Estimates for ideal, clean interfaces

According to surrogate r²SCAN+rVV10, rhombohedral LaAlO₃ (101̄4) grown on orthorhombic perovskite NaMgF₃ (001) has an ideal work of separation (W_sep) of 2.38 J m⁻².
According to surrogate r²SCAN+rVV10, orthorhombic Ca₂Ga₂O₅ (010) grown on cubic CsPbBr₃ (110) has an ideal work of separation (W_sep) of 0.77 J m⁻².
At the surrogate r²SCAN+rVV10 level, orthorhombic NiGe (011) grown on cubic LaS (100) shows an ideal work of separation (W_sep) of 1.69 J m⁻².
At the surrogate r²SCAN+rVV10 level, P21/c MoO2(10-1) on P4/mbm V3B2(100) shows an ideal work of separation (W_sep) of 3.43 J m⁻².
At the surrogate r²SCAN+rVV10 level, cubic Ta₃Al₂C (110) grown on cubic Nb₃Pt (110) shows an ideal work of separation (W_sep) of 5.14 J m⁻².
According to surrogate r²SCAN+rVV10, monoclinic NbAs₂ (201̄) grown on tetragonal Zr₃Te (110) has an ideal work of separation (W_sep) of 3.46 J m⁻².
According to surrogate r²SCAN+rVV10, cubic Si (100) grown on monoclinic La₂Si₂O₇ (011) has an ideal work of separation (W_sep) of 1.13 J m⁻².
At the surrogate r²SCAN+rVV10 level, orthorhombic TlF₃ (010) grown on tetragonal MnF₂ (101) shows an ideal work of separation (W_sep) of 1.14 J m⁻².
At the surrogate r²SCAN+rVV10 level, Cmcm Hf3AlN(021) on P-31m Ta2N(10-10) shows an ideal work of separation (W_sep) of 3.98 J m⁻².
According to surrogate r²SCAN+rVV10, cubic NiMnSb (111) grown on hexagonal Dy (0001) has an ideal work of separation (W_sep) of 2.69 J m⁻².
At the surrogate r²SCAN+rVV10 level, P63/mcm Ta5N6(0001) on R-3m B6O(10-11) (remark: this method failed a lab check: work of separation) shows an ideal work of separation (W_sep) of 3.34 J m⁻².
At the surrogate r²SCAN+rVV10 level, tetragonal AgAlSe₂ (101) grown on B3 AlSb (100) shows an ideal work of separation (W_sep) of 0.97 J m⁻².